{"compound": "CuMnIO6", "space_group": "P-31c", "method": "ML-r2SCAN+U", "hole mass (in the ab plane) [m_e]": 3.9}